RbAg6RuPbCl15 (Cccm) by ML-HSE06 => estimated electronic band gap 0.6 eV
Pt(001) on LaAlO3(10−14) (rhombohedral perovskite structure) by ML-r²SCAN+rVV10 with HSE06 band edges => Φ_Bn 2.4 eV
film of Ba(110) on LaOCl(001) by ML-r²SCAN+rVV10 with HSE06 band edges => Φ_Bn 0.4 eV
NaSnF8 (P321) by ML-G0W0 with spin-orbit coupling => estimated electronic band gap 7.2 eV
BaZn2Al2N4 (Cm) by ML-r²SCANh => ε_inf 5.4
La0.5Bi0.5InO3/LaGa0.5In0.5O3 interface on Ba0.5Pb0.5HfO3(001) by an ML model of a dielectric-dependent hybrid with spin–orbit coupling (remark: this method failed a lab check) => VBO (first layer relative to the second layer) 0.6 eV
Dy5Er5Sn2Se10 (Pmm2) by ML-r²SCAN => bulk modulus 73 GPa
MgGa2Te3Se (P1), Cl replacing Te by ML-r²SCAN with HSE06 band edges (remark: further charges may be stable) => (+1/0) level relative to the valence band maximum 1.5 eV
Zn4Co8Ge3As (Pm-3m) by ML-r²SCAN => estimated electronic band gap 0.0 eV
Hf3Sc5Zn3Ga5Os4 (P4mm), Zn migration by the vacancy mechanism, path: the easiest by ML-r²SCAN on a learned potential's paths => activation energy for migration 1.4 eV
BaSr7Mn3Ti5O24 (Cm) by ML-r²SCAN+U and HSE06 => static ε_r 85
stack with a mixed oxide of tantalum (75%) and dysprosium (25%) between amorphous SiO2 and amorphous HfO2 by ML-r²SCAN (remark: a learned potential made the glass; this method failed a lab check; the HfO2 is largely crystalline) => threshold-voltage change (ΔV_TH) -0.15 V
In0.1875Al0.75Ga0.0625Sb/In0.1875Al0.8125As0.5625Sb0.4375 on InP(001) by ML-HSE06 with spin–orbit coupling (remark: this method failed a lab check) => CBO (second layer relative to the first layer) 0.1 eV
NbSn2 on GaAs(001) by ML-r²SCAN => interface energy E_int 0.9 J/m²
Ca3Si4 (P63/m), temperature: 300 by ML-r²SCAN => lattice contribution to the thermal conductivity at 300 K (directional average, single isotope per element, r2SCAN + BTE) 4 W m⁻¹ K⁻¹
K2OsO4 (Amm2) by ML-HSE06 => estimated electronic band gap 2.4 eV